Estimates for ideal, clean interfaces

1. orthorhombic Fe3C (010) with a body-centered cubic Nb (111) overlayer: surrogate r2SCAN+rVV10 separation work 4.7 J/m2
2. cubic TiIr3 (111) with a cubic LaCd (111) overlayer: surrogate r2SCAN+rVV10 separation work 3.4 J/m2